Estimates for ideal, clean interfaces

## cubic NdCd(100) deposited on monoclinic ZnAs2(100)
ML-r²SCAN+rVV10 results
remark: this method failed a lab check: work of separation
ideal work of separation (W_sep): 2.3 J/m2

## P21/m NbSe3(001) on P4/mbm Hf3Ge2(110)
ML-r²SCAN+rVV10 results
ideal work of separation (W_sep): 2.7 J/m2

## orthorhombic MoP2(010) deposited on orthorhombic ScSi(001)
ML-r²SCAN+rVV10 results
ideal work of separation (W_sep): 2 J/m2

## cubic PrCd(110) deposited on orthorhombic CuTe(001)
ML-r²SCAN+rVV10 results
ideal work of separation (W_sep): 1.3 J/m2